Learned estimates of DFT results for real and hypothetical materials.

ML-r2SCAN+rVV10 predicts that a-Hf24Al14.1O47.7N14.2 (remark: a learned potential made the glass) has a ρ of 7.83 g/cm³.
ML-HSE06 + SOC predicts that gallium arsenide/Al0.5Ga0.5As0.4375Sb0.5625 grown on GaAs(001) (remark: this method failed a lab check) has a conduction band offset ΔEc (positive if lower in GaAs) of 0.23 eV.